Values estimated by a neural network (not simulated directly):

[ML-r2SCAN] LaMn6Sn2Si4 (P6/mmm): cohesive energy per atom = 3.98 eV atom⁻¹
[ML-r2SCAN] ReZn2 (Immm): cohesive energy per atom = 3.47 eV atom⁻¹
[ML-r2SCAN] NaTl4Np3S12 (Im-3m): cohesive energy per atom = 3.91 eV atom⁻¹
[ML-r2SCAN] TlYS2 (R-3m): cohesive energy per atom = 4.76 eV atom⁻¹
[ML-r2SCAN] Ba5AuSb3 (P63/mcm): cohesive energy per atom = 3.60 eV atom⁻¹
[ML-r2SCAN] Sc2(CN2)3 (R-3c): cohesive energy per atom = 6.17 eV atom⁻¹
[ML-r2SCAN] LaY2P4 (P42/mnm): cohesive energy per atom = 5.11 eV atom⁻¹
[ML-r2SCAN] Ag15CuCd8Si8S32 (P1): cohesive energy per atom = 3.50 eV atom⁻¹
[ML-r2SCAN] Sn8In2Ga (Immm): cohesive energy per atom = 2.90 eV atom⁻¹
[ML-r2SCAN] Y5Tl3 (I4/mcm): cohesive energy per atom = 3.82 eV atom⁻¹
[ML-r2SCAN] TiV2Mg8 (C2/m): cohesive energy per atom = 2.45 eV atom⁻¹
[ML-r2SCAN] NiAlGe2 (P-3m1): cohesive energy per atom = 4.18 eV atom⁻¹